Estimates, from a fitted model

Columns: ML-estimated volume per atom [Å³]; ML-estimated Debye temperature Θ_D [K]
CsMnC3O3, 17.0, 263
Nd0.1Ce0.9Zn, 25, 201
SrCu2GeTe4, 28, 197
KSm0.5Dy0.5Te2, 36, 182
H7WC3NNi4O2 [P212121], 9.4, 358
PrSb3O9, 12.8, 449
Ti6H2CaO4, 11.2, 603
EuTm2ClO4 [P4/mmm], 15.6, 314